A fitted model's guesses for real and hypothetical materials.

ML-DFT-r2SCAN predicts that GdAg2InO4 [P-3m1] has an electronic permittivity of 4.98.

ML-DFT-r2SCAN gives a dilute Pt solute in Al a heat of solution from its element of -2.11 eV.